| Compound | Space group | System | Theory | Remark | Result |
|---|---|---|---|---|---|
| Li2Se | I4/mmm | antisite Se on the Li sublattice, in the growth limit that most favours this defect | ML-r2SCAN+rVV10 with HSE06 band edges | further charges may be stable | defect formation energy E^f for a mid-gap Fermi level 1.9 eV |
| LiNpSe2 | R-3m | vacant Li site, in the growth limit that most favours this defect | ML-r2SCAN with HSE06 band edges | further charges may be stable | defect formation energy E^f for a mid-gap Fermi level 0.0 eV |
| CaHfN2 | Pna21 | antisite Hf on the Ca sublattice, in the growth limit that most favours this defect | ML-r2SCAN with HSE06 band edges | further charges may be stable | defect formation energy E^f for a mid-gap Fermi level -0.2 eV |
| Ba3Al6Si24Sb28As14 | P-1 | vacant As site, in the growth limit that most favours this defect | ML-r2SCAN with HSE06 band edges | further charges may be stable | defect formation energy E^f for a mid-gap Fermi level 1.6 eV |
| Ba2Ti4O9F2 | C2/m | Ru incorporated on the Ti sublattice, in the growth limit that most favours this defect | ML-r2SCAN with HSE06 band edges | further charges may be stable | defect formation energy E^f for a mid-gap Fermi level 0.5 eV |
| SnGeO4 | Cmmm | N on O's site, in the growth that favours it most | ML-r2SCAN with HSE06 band edges | further charges may be stable | defect formation energy E^f for a mid-gap Fermi level 2.7 eV |
| NaCaSiO3(OH) | P21 | La on Ca's site, in the growth that favours it most | ML-r2SCAN with HSE06 band edges | further charges may be stable | defect formation energy E^f for a mid-gap Fermi level 0.9 eV |
| AgCuAl2O4 | P-6m2 | F incorporated on the O sublattice, in the growth limit that most favours this defect | ML-r2SCAN with HSE06 band edges | further charges may be stable | defect formation energy E^f for a mid-gap Fermi level 1.9 eV |
| YF3 | P63/m | Dy incorporated on the Y sublattice, in the growth limit that most favours this defect | ML-r2SCAN with HSE06 band edges | further charges may be stable | defect formation energy E^f for a mid-gap Fermi level 0.1 eV |
| Bi3SbS6 | R-3m | interstitial Sb, in the growth limit that most favours this defect | ML-r2SCAN with HSE06 band edges | further charges may be stable | defect formation energy E^f for a mid-gap Fermi level -0.3 eV |
| AlVSiO6 | I-42d | Na at an interstitial site | an ML model of the study of a defect (r2SCAN+rVV10, against HSE06's band edges) | further charges may be stable | defect formation energy for a midgap Fermi level, minimized over the allowed atomic chemical potentials -0.1 eV |
| Ag2TiSe3 | C2/m | Te on Se's site, in the growth that favours it most | ML-r2SCAN with HSE06 band edges | further charges may be stable | defect formation energy E^f for a mid-gap Fermi level 0.2 eV |